Calculated results with some random noise added

approximate HSE06 gives the Al_Sc-N_O pair in cubic Sc2O3 [Ia-3] (remark: Al_Sc–N_O(+5) can rearrange into a lower defect; the host may rearrange around Al_Sc–N_O(+5)) a fixed-charge binding energy for Al_Sc(+1) + N_O(+4) → Al_Sc–N_O(+5) of 0.82 eV.
approximate HSE06 gives a complex of the Cd-on-Ga substitution and Zn at a site normally held by Ga at nearest-neighbour separation in zinc-blende GaP a neutral binding energy of -0.03 eV.
approximate HSE06 gives the Al_Ga-Si_Ga pair in hexagonal GaN a binding energy for E_F pinned at the valence band's top of -0.13 eV.
approximate HSE06 predicts that the B_Si-V_Si pair in zinc-blende SiGe [F-43m] (an ordered alloy) (remark: B_Si–v_Si can rearrange into a lower defect; B_Si(-1) can rearrange into a lower defect) has a complex binding energy for total charge -2 of -0.27 eV.
approximate HSE06 gives F at an O site paired with Ga in place of one Al atom in θ-Al2O3 a transition level above valence band (+1/-1) of 5.5 eV.
approximate HSE06 gives Be on B's site next to Be on B's site in cubic BN a -1/-2 level, VBM-referenced of 1.47 eV.
approximate HSE06 gives Sn_int(+2) in GaSb [F-43m] (zinc-blende) a migration barrier (in all three dimensions) of 1.34 eV.
approximate HSE06 predicts that the O vacancy next to the Ge_Y substitutional defect in C-type Y2O3 has a charge transition level (+3/+1) below the conduction band minimum of 2.33 eV.
approximate r2SCAN predicts that the S_O-V_O pair, q = +2 in ZrSiO4 [I41/amd] (zircon-type) has an activation energy for migration (in all three dimensions) of 2.43 eV.
approximate HSE06 predicts that the Zr interstitial carrying total charge +1 in AlAs [F-43m] (zinc-blende, unpaired electrons: 3) (remark: If the spin changes on the way, to 1 unpaired electrons, the barrier in r2SCAN could be as low as 1.82 eV) has a long-range migration barrier (in all three dimensions) of 2.26 eV.
approximate HSE06 predicts that Ga on Sn's site in litharge-type SnO has a thermodynamic +1/0 level above the valence band of -0.06 eV.
approximate HSE06 gives the N_O-V_O pair in hexagonal La2O3 (remark: a level of N_O–v_O may be missing) an energy released by the reaction N_O(-1) + v_O(+1) → N_O–v_O(0) of 0.2 eV.
approximate HSE06 predicts that Pt on the Si sublattice with a single H interstitial as its nearest neighbour in diamond cubic Si [Fd-3m] has a 0/-1 ionization level above the VBM of 0.74 eV.
approximate r2SCAN gives Li hopping via vacancies in ZnSe [F-43m] (zinc-blende, on Zn's site, paired with a vacancy of Zn, charge -3) (remark: The guest and the vacancy have formal charges of one sign, so they may repel, and be kept together only by the definition) a diffusion barrier (in all three dimensions) of 1.33 eV.
approximate HSE06 predicts that substitutional Al on the Zr site with a single Si atom replacing Hf as its nearest neighbour in HfZrO4 [Pc] (an ordered alloy) (remark: some electrons of Al_Zr–Si_Hf(-3) may be the host's own; some electrons of Si_Hf(-2) may be the host's own) has an energy lowering upon pairing, Al_Zr(-1) + Si_Hf(-2) → Al_Zr–Si_Hf(-3) of 0.01 eV.
approximate HSE06 predicts that Ca on La's site in rhombohedral perovskite LaAlO3 has a position of the 0/-1 level above the VBM of -0.12 eV.
approximate HSE06 predicts that nitrogen substituting for oxygen beside aluminum at an indium site in bixbyite In2O3 [Ia-3] has a thermodynamic +2/+1 level above the valence band of 2.09 eV.
approximate HSE06 predicts that a single Na atom replacing Ca and substitutional La on the Ca site on neighbouring sites in fluorite CaF2 has a binding energy associated with La_Ca(0) + Na_Ca(-1) → La_Ca–Na_Ca(-1) of 0 eV.
approximate HSE06 gives the Y-on-Hf substitution and the Sc_Hf substitutional defect side by side in monoclinic HfO2 (remark: the host may rearrange around Sc_Hf–Y_Hf(+1); the host may rearrange around Sc_Hf(+1)) a binding energy associated with Sc_Hf(+1) + Y_Hf(0) → Sc_Hf–Y_Hf(+1) of 1.39 eV.
approximate r2SCAN predicts that Co_i, q = +3 in SnO2 [P42/mnm] (rutile) (remark: At the highest saddle the closed shell isn't the lowest electronic state; If the spin changes on the way, to 2 unpaired electrons, the barrier in r2SCAN could be as low as 1.11 eV; If the spin changes on the way, to 2 unpaired electrons, the barrier in HSE06 could be as low as 0.92 eV; If the spin changes on the way, to 4 unpaired electrons, the barrier in r2SCAN in the smaller cell could be as low as 1.18 eV) has an energy barrier for diffusion (excluding formation) (along [0 0 1]) of 2.48 eV.
approximate r2SCAN gives Mo migration by the interstitial mechanism in GaAs [F-43m] (zinc-blende, charge 0) (remark: If the spin changes on the way, to 4 unpaired electrons, the barrier in r2SCAN could be as low as 1.26 eV; If the spin changes on the way, to 4 unpaired electrons, the barrier in HSE06 could be as low as 1.27 eV; If the spin changes on the way, to 2 unpaired electrons, the barrier in r2SCAN in the smaller cell could be as low as 1.69 eV) an energy barrier for diffusion (excluding formation) (in all three dimensions) of 2.51 eV.
approximate HSE06 gives a single B atom replacing Si adjacent to C occupying one N site in beta-Si3N4 a Fermi-level-dependent binding energy at the valence band's top of 1.51 eV.
approximate HSE06 gives substitutional N on the O site as a nearest neighbour of As substituting for Ge in argutite (GeO2) a +1/0 level, VBM-referenced of 1.42 eV.
approximate HSE06 gives Zn on Al's site next to Zn on Al's site in wurtzite AlN an energy of the 0/-1 transition below the conduction band bottom of 5.38 eV.
approximate HSE06 predicts that the first-neighbour pair formed by substitutional C on the O site and the N_O substitutional defect in monoclinic ZrO2 (remark: a level of C_O–N_O may be missing) has a thermodynamic +2/+1 level above the valence band of 3.53 eV.
approximate HSE06 predicts that the nearest-neighbour configuration of a single H interstitial and the Al_C substitutional defect in C [Fd-3m] has a distance of the 0/-1 level below the conduction band of 1.05 eV.
approximate r2SCAN predicts that Ga_In + V_In complex, q = -3 in zinc-blende InP has a hopping barrier for long-range diffusion (in all three dimensions) of 2.26 eV.
approximate HSE06 predicts that a single Hf atom replacing In next to the V_Zn defect in crystalline InGaZnO4, with Ga and Zn ordered in rows (remark: the host may rearrange around v_Zn(0)) has a binding energy with pair and constituents neutral of 1.96 eV.
approximate HSE06 predicts that a Si atom occupying an As site beside a Si atom occupying an As site in zinc-blende BAs has a binding energy with the Fermi level at the valence band's top of -0.34 eV.
approximate r2SCAN predicts that As_i in charge state +3 in HfSiO4 [I41/amd] (zircon-type) has a diffusion barrier (in all three dimensions) of 2.04 eV.
approximate HSE06 gives the nearest-neighbour configuration of a single Al atom replacing Zn and a vacancy left by a missing O atom in wurtzite ZnO [P63mc] a binding energy with pair and constituents neutral of -0.89 eV.
approximate HSE06 predicts that interstitial O beside an As_Si substitution in low quartz (SiO2) (remark: the host may rearrange around As_Si–O_i(-3); As_Si–O_i(-3) may not be converged) has a pair binding energy at total charge -3 of -0.78 eV.